Mg6MnCoO8 (P4/mmm) by ML-r²SCAN+U => effective mass of electrons in the (001) plane 13.5 mₑ
K2ScNiOF5 (I4mm) by ML-r²SCAN+U => effective mass of electrons in the (001) plane 12.2 mₑ
Zn2WMoN4 (P-6m2, No. 187) by ML-r2SCAN => effective mass of electrons in the (001) plane 0.59 mₑ
Rb2SbCl5 (I4mm, No. 107) by ML-r²SCAN+rVV10 => effective mass of electrons in the (001) plane 0.95 mₑ
K3Rb6Tc2N6Cl35 (I-4m2, No. 119) by ML-r²SCAN+rVV10 => effective mass of electrons in the (001) plane 11.2 mₑ
K2OsCdH6 (P-3m1, No. 164) by ML-r2SCAN => effective mass of electrons in the (001) plane 1.33 mₑ
PbNiMnF6 (P-31c, No. 163) by ML-r²SCAN+U => effective mass of electrons in the (001) plane 1.99 mₑ
Mg2ScO3Br (P4/nmm, No. 129) by ML-r²SCAN+rVV10 => effective mass of electrons in the (001) plane 0.69 mₑ
K2NiBr2Cl2 (I4/mmm, No. 139) by ML-r²SCAN+rVV10 => effective mass of electrons in the (001) plane 1.44 mₑ
ZrIClF (R3m, No. 160) by ML-r²SCAN+rVV10 => effective mass of electrons in the (001) plane 2.58 mₑ
LiTlCeBr6 (P-31c, No. 163) by ML-r²SCAN+rVV10 => effective mass of electrons in the (001) plane 45 mₑ
CuCoTeO6 (P4_2nm, No. 102) by ML-r²SCAN+U => effective mass of electrons in the (001) plane 2.44 mₑ
NaVN2 (I-42d, No. 122) by ML-r2SCAN => effective mass of electrons in the (001) plane 0.97 mₑ
Pt3WS8 (P6_3mc, No. 186) by ML-r2SCAN => effective mass of electrons in the (001) plane 0.84 mₑ
Ag3Ga2InSe6 (I-4, No. 82) by ML-r2SCAN => effective mass of electrons in the (001) plane 0.098 mₑ
PrAlF6 (R-3) by ML-r2SCAN => effective mass of electrons in the (001) plane 6.3 mₑ
Ca2ScTeO6 (R-3m, No. 166) by ML-r2SCAN => effective mass of electrons in the (001) plane 1.13 mₑ
HgSi2 (R3m) by ML-r²SCAN+rVV10 => effective mass of electrons in the (001) plane 0.166 mₑ
O4H12NbN (P4/nmm, No. 129) by ML-r²SCAN+rVV10 => effective mass of electrons in the (001) plane 3.5 mₑ
Sr4FeO6 (R-3c, No. 167) by ML-r²SCAN+U => effective mass of electrons in the (001) plane 5.8 mₑ
LiC3O3P3H3Cl (R3m, No. 160) by ML-r²SCAN+rVV10 => effective mass of electrons in the (001) plane 1.46 mₑ
YbPr2O4Br (P4/mmm, No. 123) by ML-r2SCAN => effective mass of electrons in the (001) plane 25.6 mₑ
Y2(CN2)F2 (P-3m1, No. 164) by ML-r2SCAN => effective mass of electrons in the (001) plane 0.78 mₑ
Al2Zn3Rh2SO8 (R-3c, No. 167) by ML-r2SCAN => effective mass of electrons in the (001) plane 0.70 mₑ